Estimated by a model fitted to DFT

HfO2, P_int with charge +1, polar orthorhombic / ML-predicted r2SCAN / hopping barrier for long-range diffusion 1.02 eV
CaF2, B atom at an interstitial site in charge state +1, fluorite-type / ML-r2SCAN / migration barrier 0.9 eV
wurtzite AlN, molybdenum on the aluminum site beside a Lu_Al substitution / ML-estimated HSE06 (remark: shallow levels aren't counted) / ε(0/-1) referenced to the valence band edge 4.53 eV
α-Al2O3, single Be atom replacing Al and the O monovacancy on neighbouring sites / ML-estimated HSE06 / binding energy in the neutral charge state 3.97 eV
diamond cubic Si (Fd-3m), 1NN complex of S at a site normally held by Si with the Cr interstitial / ML-HSE06 (remark: shallow levels aren't counted) / transition level above valence band (+1/0) 0.97 eV
hexagonal GaN, complex of Fe substituting for Ga and substitutional La on the Ga sublattice / surrogate HSE06 / fixed-charge binding energy (q = -1) 0.18 eV
HfZrO4 (Pc), La on Hf's site next to Sc on Hf's site, an ordered alloy / ML-estimated HSE06 (remark: shallow levels aren't counted) / transition level above valence band (+1/0) 0.66 eV
α-quartz SiO2 (P3221), As atom occupying a Si site next to Ca on the Si site / ML-predicted HSE06 (remark: shallow levels aren't counted) / transition level below conduction band (0/-1) 5.52 eV
In2O3 (Ia-3), interstitial Cd diffusion, bixbyite, charge +2 / surrogate r2SCAN / migration barrier 1.08 eV
beta-Ga2O3 (C2/m), complex of an interstitial H atom and Mo at a site normally held by Ga at nearest-neighbour separation / ML-predicted HSE06 / charge-neutral pair binding energy 0.1 eV
4H-SiC, nearest-neighbour pair of the Cl interstitial and Ti substituting for Si / ML-estimated HSE06 (remark: shallow levels aren't counted) / transition level above valence band (0/-1) 2.5 eV
BN (F-43m), +1 state of Br in interstitial configuration, zinc-blende / ML-estimated r2SCAN / migration enthalpy 2.91 eV
HfSiO4, As_O–V_O pair in the -1 charge state, zircon-type / surrogate r2SCAN / migration barrier 4.02 eV
hexagonal La2O3 (P-3m1), extra, interstitial nitrogen atom beside yttrium on the lanthanum site / ML-estimated HSE06 / binding energy (positive if they attract) (Y_La(0) + N_i(+1) → Y_La–N_i(+1)) 0.29 eV
rutile GeO2 (P42/mnm), Nb_Ge-Ni_Ge pair / surrogate HSE06 (remark: shallow levels aren't counted) / transition level for 0/-1 relative to the VBM 1.37 eV
wurtzite ZnO (P63mc), V_O-Cl_i pair / ML-estimated HSE06 (remark: shallow levels aren't counted) / (+3/+1) level measured from the valence band maximum 0.9 eV
ZB GaAs, 1NN complex of Zn on the Ga sublattice with Cd on the Ga sublattice / surrogate HSE06 / binding energy of the -2 complex -0.3 eV
monoclinic ZrO2, vacancy on the oxygen site beside silver replacing a zirconium atom / estimated HSE06 / binding energy (positive if they attract) (Ag_Zr(-3) + v_O(0) → Ag_Zr–v_O(-3)) 1.24 eV
rutile TiO2, B at a site normally held by Ti next to Ge at a site normally held by Ti / ML-estimated HSE06 (remark: shallow levels aren't counted) / position of the 0/-1 level above the VBM 0.53 eV
cubic ZnTe, As_Te-Cu_Zn pair / ML-HSE06 (remark: shallow levels aren't counted) / ε(-1/-2) − E_V 0.83 eV
rutile SnO2, substitutional Zn on the Sn sublattice beside Ba at a Sn site / estimated HSE06 / binding energy, neutral complex from neutral partners 1.86 eV
zinc-blende InP, substitutional W on the In sublattice diffusing with a In vacancy in charge state 0 / ML-predicted r2SCAN / activation energy for migration 2.1 eV
cubic Sc2O3, Si_O substitutional defect next to Mo occupying one Sc site / ML-HSE06 / energy released by the reaction Mo_Sc(+1) + Si_O(+1) → Mo_Sc–Si_O(+2) 1.51 eV
diamond, substitutional As on the C site and the Pt-on-C substitution on neighbouring sites / surrogate HSE06 / binding energy (positive if they attract) (As_C(+1) + Pt_C(-2) → As_C–Pt_C(-1)) 3.33 eV
zinc-blende AlAs (F-43m), Li on Al's site next to a vacancy of As / surrogate HSE06 (remark: shallow levels aren't counted) / transition level above valence band (-1/-2) 1.96 eV
cubic GaSb, Li at an interstitial site neighboring vanadium at an interstitial site / surrogate HSE06 / binding energy (positive if they attract) (Li_i(+1) + vanadium_i(0) + e⁻ → Li_i–vanadium_i(0)) 0.3 eV
zinc-blende GaP, one Mg atom in place of a host Ga atom and an empty Ga lattice site on neighbouring sites / estimated HSE06 / neutral complex dissociation energy 1.03 eV
ceria (CeO2), P substituting for O as a nearest neighbour of the Be-on-Ce substitution / surrogate HSE06 (remark: shallow levels aren't counted) / thermodynamic charge transition level (-1/-3) from the valence band 2.64 eV